Surrogate-model predictions

At the surrogate r²SCAN+rVV10 level, D0a TaNi3(010) on triclinic Ca2V2O7(101) (remark: this method failed a lab check: work of separation) shows a W_sep of 1.68 J m⁻².

According to surrogate r²SCAN+rVV10, cubic Ge(110) on rhombohedral SrCN2(01-12) has a W_sep of 0.91 J m⁻².

According to surrogate r²SCAN+rVV10, hexagonal TiB2(0001) on cubic Ge(111) (remark: this method failed a lab check: work of separation) has a W_sep of 3.49 J m⁻².

According to surrogate r²SCAN+rVV10, TiAl(101) in contact with TaB(101) (CrB type) (remark: this method has passed no lab check, and failed one on pairs that react) has a W_sep of 4 J m⁻².

According to surrogate r²SCAN+rVV10, I-43d Cu15Si4(100) on Pm-3m Ca3SnO(100) (remark: this method failed a lab check: work of separation) has a W_sep of 1.54 J m⁻².

According to surrogate r²SCAN+rVV10, hexagonal MoC(10-11) on hexagonal TaB2(10-11) has a W_sep of 3.28 J m⁻².

At the surrogate r²SCAN+rVV10 level, hexagonal Mg(0001) on cubic LiBr(110) (remark: this method failed a lab check: work of separation) shows a W_sep of 0.21 J m⁻².

According to surrogate r²SCAN+rVV10, Im-3m Li(110) on Fm-3m BaTe(100) (remark: this method failed a lab check: work of separation) has a W_sep of 0.55 J m⁻².

According to surrogate r²SCAN+rVV10, hexagonal WN(10-10) on hexagonal MnSb(10-11) has a W_sep of 1.3 J m⁻².

According to surrogate r²SCAN+rVV10, Al(111) in contact with CaZrO3(001) (orthorhombic perovskite type) (remark: this method failed a lab check: a work of adhesion's change between two substrates) has a W_sep of 1.16 J m⁻².

According to surrogate r²SCAN+rVV10, hexagonal TaB2(10-11) on orthorhombic ZnSb(010) (remark: this method failed a lab check: work of separation) has a W_sep of 1.33 J m⁻².

According to surrogate r²SCAN+rVV10, cubic CoCr2O4(100) on tetragonal ThOTe(001) has a W_sep of 1.35 J m⁻².

According to surrogate r²SCAN+rVV10, P4/mmm TiAl(101) on P42/nmc HfO2(100) (remark: this method failed a lab check: work of separation) has a W_sep of 1.76 J m⁻².

According to surrogate r²SCAN+rVV10, Hf(0001) in contact with Li3PO4(110) (lithiophosphate type) (remark: this method failed a lab check: a work of adhesion's change between two substrates) has a W_sep of 0.85 J m⁻².

At the surrogate r²SCAN+rVV10 level, D03 LaMg3(100) on cubic CoGa(110) shows a W_sep of 2.37 J m⁻².

According to surrogate r²SCAN+rVV10, tetragonal Cr5B3(112) on chalcopyrite-type CuPN2(110) (remark: this method failed a lab check: work of separation) has a W_sep of 3.96 J m⁻².

At the surrogate r²SCAN+rVV10 level, P63/mmc Ti3AlC2(0001) on Fm-3m ZrB12(111) shows a W_sep of 8.31 J m⁻².

According to surrogate r²SCAN+rVV10, R-3m PdCoO2(01-15) on Fm-3m AgBr(100) (remark: this method failed a lab check: work of separation) has a W_sep of 1.24 J m⁻².

According to surrogate r²SCAN+rVV10, Pnma Pt2Ge3(100) on P63/m Ba4Ta2O9(0001) (remark: this method failed a lab check: work of separation) has a W_sep of 0.89 J m⁻².

According to surrogate r²SCAN+rVV10, TiSi2(010) [Fddd] on rock-salt TbN(100) (remark: this method failed a lab check: work of separation) has a W_sep of 1.85 J m⁻².

According to surrogate r²SCAN+rVV10, orthorhombic Y3Ge5(001) on cubic ThN(110) has a W_sep of 1.83 J m⁻².

At the surrogate r²SCAN+rVV10 level, vacancy-ordered double perovskite Cs2ZrCl6(100) on monoclinic TaON(100) shows a W_sep of 0.28 J m⁻².

According to surrogate r²SCAN+rVV10, tetragonal Cr5B3(112) on wurtz-kesterite Ag2ZnSiS4(010) (remark: this method failed a lab check: work of separation) has a W_sep of 2.29 J m⁻².

According to surrogate r²SCAN+rVV10, cubic MgAg(110) on tetragonal Si3Ge(112) [diamond structure (110)] (remark: this method failed a lab check: work of separation) has a W_sep of 2.12 J m⁻².

According to surrogate r²SCAN+rVV10, cubic YIr2(111) on tetragonal CdZnTe2(100) [zincblende (110)] (remark: this method failed a lab check: work of separation) has a W_sep of 1.83 J m⁻².

At the surrogate r²SCAN+rVV10 level, rutile RuO2(100) on orthorhombic VB(010) shows a W_sep of 5.29 J m⁻².

According to surrogate r²SCAN+rVV10, cubic VH2(111) on hcp Os(10-10) has a W_sep of 4.19 J m⁻².

At the surrogate r²SCAN+rVV10 level, L12 VIr3(110) on perovskite CaSnO3(010) (remark: this method failed a lab check: work of separation) shows a W_sep of 2.96 J m⁻².

According to surrogate r²SCAN+rVV10, orthorhombic Ru2Si(010) on TaN(11-20) [P-6m2] has a W_sep of 4.03 J m⁻².

At the surrogate r²SCAN+rVV10 level, Fm-3m Ir2P(110) on Cmmm BiTi8O7(010) shows a W_sep of 2.82 J m⁻².

According to surrogate r²SCAN+rVV10, Fm-3m HfB12(100) on Fm-3m HfN(100) has a W_sep of 3.02 J m⁻².

At the surrogate r²SCAN+rVV10 level, Ga(010) on TiSi2(111) (C54 structure) (remark: this method has passed no lab check, and failed one on pairs that react) shows a W_sep of 1.63 J m⁻².